# Output of a DFT surrogate for possibly hypothetical materials

With ML-HSE06, we obtain for Sr2V2PbO8 [C2] a predicted E_gap of 4.50 eV.